Machine-learning estimates, not calculations

With ML-HSE06, we obtain for Mg replacing a Hf atom paired with a Si atom occupying an O site in monoclinic HfO2 (P21/c) an equilibrium binding energy at the conduction band's bottom of -0.76 eV.
With estimated HSE06, we obtain for Si substituting for O next to one Fe atom in place of a host Ga atom in β-Ga2O3 (C2/m) (remark: shallow levels aren't counted) a +3/+1 ionization level above the VBM of 2.43 eV.
Calculations on a Fe atom at an interstitial site beside a P atom occupying a Ce site in ceria (CeO2) (Fm-3m) with ML-HSE06 (remark: shallow levels aren't counted) yield a location of ε(+5/+4) above the valence band edge of 0.92 eV.
Calculations on the P_Si substitutional defect and the H interstitial side by side in α-quartz SiO2 with surrogate HSE06 yield a binding energy (positive if they attract) (Fermi level at the valence band's top) of -1.18 eV.
With estimated HSE06, we obtain for substitutional sodium on the aluminum sublattice next to an extra, interstitial nitrogen atom in wurtzite AlN (remark: shallow levels aren't counted) a +1/0 level relative to the VBM of 1.28 eV.
With ML-estimated HSE06, we obtain for the nearest-neighbour configuration of one Pd atom in place of a host Si atom and the Ti_Si substitutional defect in 4H-SiC a charge-conserving binding energy for Pd_Si(0) + Ti_Si(0) → Pd_Si–Ti_Si(0) of 0.14 eV.
Calculations on the 1NN complex of Re at a site normally held by W with one Mo atom in place of a host W atom in 2H-WS2 with estimated HSE06 yield a complex binding energy with E_F at mid-gap of -0.18 eV.
Calculations on the nearest-neighbour pair of substitutional Hf on the Ga site and the P-on-Ga substitution in wurtzite GaN with ML-HSE06 yield a binding energy (positive if they attract) (Hf_Ga(+1) + P_Ga(+2) → Hf_Ga–P_Ga(+3)) of -0.76 eV.
With ML-estimated HSE06, we obtain for the W_In substitutional defect adjacent to the W_In substitutional defect in bixbyite In2O3 (Ia-3) (remark: shallow levels aren't counted) a location of ε(+5/+4) above the valence band edge of 1.85 eV.
Calculations on a single C interstitial and a single N atom replacing O side by side in rutile SnO2 with surrogate HSE06 yield a binding energy for N_O(-1) + C_i(+2) → N_O–C_i(+1) of 2.62 eV.
Calculations on the Li-on-Hf substitution with substitutional Sc on the Zr site as its nearest neighbour in HfZrO4 (Pc) (an ordered alloy) with ML-HSE06 yield an energy gain upon Li_Hf(-3) + Sc_Zr(-1) → Li_Hf–Sc_Zr(-4) of -0.37 eV.
With surrogate HSE06, we obtain for hafnium substituting for indium next to a Cr_i interstitial in zinc-blende InP an equilibrium binding energy at the valence band's top of -0.56 eV.
With ML-predicted HSE06, we obtain for N on the Si site next to an extra, interstitial Si atom in silicon an energy gain upon N_Si(-1) + Si_i(0) → N_Si–Si_i(-1) of 3.81 eV.
With ML-estimated HSE06, we obtain for substitutional Al on the Zr sublattice paired with Sb in place of one Zr atom in monoclinic ZrO2 (remark: shallow levels aren't counted) a ε(+1/0) − E_V of 0.74 eV.
Calculations on interstitial Ag diffusion in InGaAs2 (P-4m2) (ordered zinc-blende, charge +2) with ML-HSE06 yield a kinetic barrier to long-range diffusion of 0.5 eV.
Calculations on arsenic in place of one nitrogen atom next to a hydrogen interstitial in orthorhombic Si2N2O with estimated HSE06 yield a complex binding energy with E_F at the valence band's top of -0.79 eV.
Calculations on Pt on interstitial sites in charge state +1 in GeO2 (P3121) (α-quartz) with surrogate r2SCAN yield a hopping barrier for long-range diffusion of 0.75 eV.
With ML-estimated HSE06, we obtain for a complex of a C_O substitution and F replacing an O atom in wurtzite BeO (remark: shallow levels aren't counted) a ε(0/-1) − E_V of 3.98 eV.
With estimated HSE06, we obtain for Cl on O's site next to Sn on Al's site in α-Al2O3 a binding energy associated with Cl_O(-1) + Sn_Al(-1) → Cl_O–Sn_Al(-2) of 1.06 eV.
Calculations on lithium at an aluminum site beside substitutional barium on the aluminum sublattice in rhombohedral LaAlO3 with surrogate HSE06 yield an energy gain upon Ba_Al(0) + Li_Al(-2) → Ba_Al–Li_Al(-2) of 0.51 eV.
Calculations on O-site Te with an adjacent O vacancy in charge state 0 in Sc2O3 (bixbyite) with estimated r2SCAN yield a migration barrier of 3.08 eV.
Calculations on the N interstitial as a nearest neighbour of a single Sn atom replacing Ge in SiGe, ordered as zinc blende (the real alloy is random) with ML-predicted HSE06 (remark: shallow levels aren't counted) yield a E(+1/0) − E_VBM of 0.2 eV.